Surrogate-model predictions

formula, system, functional, result
beta-Ga2O3, Sb on Ga's site next to Zr on Ga's site, ML-predicted HSE06, binding energy (positive if they attract) (Sb_Ga(+2) + Zr_Ga(+1) → Sb_Ga–Zr_Ga(+3)) -0.65 eV
bulk hexagonal BN, tantalum replacing a boron atom beside chlorine at a nitrogen site, surrogate HSE06, binding energy (positive if they attract) (Cl_N(+1) + Ta_B(0) → Cl_N–Ta_B(+1)) 2.7 eV